Q: What does ML-r²SCAN give for amorphous cobalt-zirconium-tantalum (64 at.% Co, 21 at.% Zr and 15 at.% Ta) (remark: a learned potential made the glass)?
A: The density is 9.9 g/cc.

Task: estimate the ML-r2SCAN+rVV10 result for amorphous tungsten-germanium-tellurium-sulfur (13 at.% W, 19 at.% Ge, 37 at.% Te and 31 at.% S) (remark: a learned potential made the glass).
Answer: density 5.0 g/cc

Q: What does ML-r2SCAN+rVV10 give for amorphous Zr38Cu36Zn26 oxide (remark: a learned potential made the glass)?
A: The density is 5.6 g/cc.

Q: What does ML-r2SCAN+rVV10 give for amorphous Sn-Al-Ge-Zn-O (cation ratio Sn:Al:Ge:Zn = 31:26:26:17) (remark: a learned potential made the glass)?
A: The density is 5.1 g/cc.